Machine-learning estimates, not calculations

We ran ML-HSE06 on B replacing a Si atom next to N replacing a Si atom in 4H-SiC and found that its binding energy (positive if they attract) (Fermi level at the valence band's top) is 0.43 eV.